# Output of a DFT surrogate

With ML-r2SCAN, we obtain for Ta2Si5Ga (space group Pbam) an ε2 at 0.5 eV excluding the intraband (Drude) term of 64. With ML-r2SCAN, we obtain for rhombohedral Ba3Sn2 (space group #148) an ε2 at 0.5 eV excluding the intraband (Drude) term of 11.4. Calculations on tetragonal Sr2Ir3ZnSi4 (space group #115) with ML-r2SCAN yield an ε2 at 0.5 eV excluding the intraband (Drude) term of 85. With ML-r2SCAN, we obtain for tetragonal CaRh4In3 (space group #139) an ε2 at 0.5 eV excluding the intraband (Drude) term of 21.1. With ML-r2SCAN, we obtain for triclinic Pd2NAl8 (space group #2) an ε2 at 0.5 eV excluding the intraband (Drude) term of 65. With ML-r2SCAN, we obtain for monoclinic Mg2CuTi2 (space group #12) an ε2 at 0.5 eV excluding the intraband (Drude) term of 60. Calculations on cubic La3Y6Mg4Al2 (space group #216) with ML-r2SCAN yield an ε2 at 0.5 eV excluding the intraband (Drude) term of 72. With ML-r2SCAN, we obtain for trigonal Zr3Sc25Ta2In10 (space group #162) an ε2 at 0.5 eV excluding the intraband (Drude) term of 59. With ML-r2SCAN, we obtain for Zr2NbC3 (space group Pnma) an ε2 at 0.5 eV excluding the intraband (Drude) term of 30.9. Calculations on monoclinic Fe2CoGa4 (space group #12) with ML-r2SCAN yield an ε2 at 0.5 eV excluding the intraband (Drude) term of 44.2. Calculations on tetragonal ThMn2Si2 (space group #139) with ML-r2SCAN yield an ε2 at 0.5 eV excluding the intraband (Drude) term of 32.7. Calculations on BaPtAl2 (space group Cmcm) with ML-r2SCAN yield an ε2 at 0.5 eV excluding the intraband (Drude) term of 50. Calculations on hexagonal La3CuAl3Sn2 (space group #189) with ML-r2SCAN yield an ε2 at 0.5 eV excluding the intraband (Drude) term of 24.5. Calculations on tetragonal CuMg6CoS8 (space group #123) with ML-r2SCAN+U yield an ε2 at 0.5 eV excluding the intraband (Drude) term of 4.40. Calculations on Y2GaNiSi4 (space group Amm2) with ML-r2SCAN yield an ε2 at 0.5 eV excluding the intraband (Drude) term of 53. With ML-r2SCAN, we obtain for orthorhombic Hf2Fe2Si3 (space group #63) an ε2 at 0.5 eV excluding the intraband (Drude) term of 55. With ML-r2SCAN, we obtain for hexagonal Zr10In8PdPt (space group #194) an ε2 at 0.5 eV excluding the intraband (Drude) term of 73. Calculations on Tm2Ni12Si7 (space group P-6) with ML-r2SCAN yield an ε2 at 0.5 eV excluding the intraband (Drude) term of 87. Calculations on orthorhombic La4FeAl3 (space group #25) with ML-r2SCAN yield an ε2 at 0.5 eV excluding the intraband (Drude) term of 60. Calculations on monoclinic Rh4Ca3Bi (space group #6) with ML-r2SCAN yield an ε2 at 0.5 eV excluding the intraband (Drude) term of 46. Calculations on orthorhombic Sr3BaSb2 (space group #71) with ML-r2SCAN+rVV10 yield an ε2 at 0.5 eV excluding the intraband (Drude) term of 4.47. With ML-r2SCAN, we obtain for RhAg2Zn6 (space group P-3m1) an ε2 at 0.5 eV excluding the intraband (Drude) term of 76. Calculations on rhombohedral Ca3Ni6Pd2Pt (space group #166) with ML-r2SCAN yield an ε2 at 0.5 eV excluding the intraband (Drude) term of 71. With ML-r2SCAN, we obtain for Ru3Zn2Al2 (space group P-1) an ε2 at 0.5 eV excluding the intraband (Drude) term of 42.9.